Rough figures, taken from calculations and perturbed at random.

If you need the Schottky barrier to the valence band for strontium/cadmium telluride (001) (remark: this method failed a lab check: a barrier's change between two contacts on one III–V crystal; this method failed a lab check: a barrier's change between two nitrides or other such compounds on Si or Ge), approximate r²SCAN with HSE06 band edges gives 1.6 eV.
As for the C dopant occupying Si site 6 in the film of an a-Ti₀.₃₃(Si,Ge)0.67-on-Si₀.₅Ge₀.₅ contact (coordination 6 Ti + 1 Ge + 1 Si, sample 2), the ΔΦBn with approximate r²SCAN (VASP, relaxed) comes out at -0.14 eV.
The approximate HSE06 number for the (0/−2) CTL above the VBM of a pair made of Sc incorporated on the Hf sublattice and Sc incorporated on the Hf sublattice in ferroelectric orthorhombic HfO₂ is 1.22 eV.
Next is β-(Al₀.₂₅Ga₀.₇₅)₂O₃/β-Al₁.₅In₀.₂₅Ga₀.₂₅O₃ grown on β-Al₁.₅In₀.₂₅Ga₀.₂₅O₃(010) (remark: this method failed a lab check: barrier for holes), where approximate dielectric-dependent hybrid + SOC puts the valence-band edge of β-Al₀.₅Ga₁.₅O₃ above that of β-Al₁.₅In₀.₂₅Ga₀.₂₅O₃ at about 0.2 eV.
With the approximate r²SCAN+rVV10 with HSE06 band edges functional, the valence-band edge of HfS₃ above that of PtO₂ for platinum dioxide/hafnium trisulfide bilayer (remark: this method failed a lab check: barrier for holes) works out to about 1.42 eV.
Turning to substitutional Ga on Si site 1 (1 Ge and 3 Si neighbors) in layer 5 of the a-Ti₀.₃₃(Si,Ge)0.67/Si₀.₅Ge₀.₅ interface (sample 4), the approximate HSE06 (VASP, unrelaxed) ΔΦBn amounts to 1.10 eV.
Our approximate r²SCAN (Ansatz, on a learned potential's structure, mesh ang: 32) estimate of the ΔE_seg per defect for the Cu Σ17(410) GB (configuration 2) with C substituting for Cu at the compressed site is about -0.82 eV.
Within approximate r²SCAN (Ansatz, on VASP's structure), the ΔE_seg (bulk reference) for a substitutional phosphorus impurity at the amorphous-Ti₀.₅₀Si₀.₅₀-on-Si contact (sample 7, atomic plane 1, Si site 3, first shell of 4 Ti and 2 Si) comes to -1.2 eV.
This section concerns B on Si's site next to interstitial H in alpha-quartz SiO2 (P3221) (remark: B_Si–H_i(-2) is lower with its parts further apart; the host may rearrange around B_Si–H_i(-2)), whose (0/−2) CTL above the VBM in approximate PBE0 is 7.51 eV.
The approximate HSE06 result for the pairing energy (isolated defects minus complex) for N_O[+5] + Y_La[0] -> (N_O-Y_La)[+5] of N on O's site next to Y on La's site in hexagonal La2O3 (P-3m1) (remark: the host may rearrange around N_O–Y_La(+5); N_O–Y_La(+5) may not be converged; the host may rearrange around N_O(+5); N_O(+5) may not be converged) is 0.72 eV.
Method: approximate r2SCAN; property: E_seg (relative to bulk In₀.₅Al₀.₅P); structure: magnesium incorporated on aluminum, gallium or indium sites at the interface between In₀.₅Al₀.₅P and the In₀.₅Ga₀.₅P(001) substrate (0.78×10¹⁴ per cm²); value: -0.12 eV.
